Neural-network predictions for possibly hypothetical materials (not calculations).

## CdGeO2 (I-42d)
ML-r2SCAN results
m*_h,∥c: 1.26 m_0